These calculated values have been blurred a little, so none is exact

formula & space group & case & functional & result \\
\hline
BN (boron nitride) & P6$_3$/mmc, hexagonal & Mn$_{i}$ migration, hexagonal, q=+2, unpaired electrons: 5 & approximate HSE & migration barrier (within the (0 0 1) plane) 0.12 eV \\
Al$_2$O$_3$ (aluminium oxide) & R-3c, rhombohedral & Ru$_{i}$ migration, corundum, q=+1, unpaired electrons: 1 & approximate r²SCAN & migration barrier (within the (0 0 1) plane) 3.4 eV \\
Ge (germanium) & Fd-3m, cubic & Ca$_{i}$ migration, diamond-cubic, q=+2 & approximate HSE & migration barrier (in all three dimensions) 1.59 eV \\